Estimated by a model fitted to DFT

crystal; method; remark; work of separation W_sep [J/m²]
WB(112)/RuAl(110) interface; estimated r2SCAN+rVV10; -; 4.9
Bi2SiO5(100)/Li2Te(111) interface; estimated r2SCAN+rVV10; -; 0.9
NiSi2(110)/rhombohedral LaAlO3(10-14) interface; estimated r2SCAN+rVV10; this method failed a lab check: work of separation; 1.5
P63/mmc Ru(10-10) on P6/mmm CoSn(10-10); estimated r2SCAN+rVV10; -; 4.8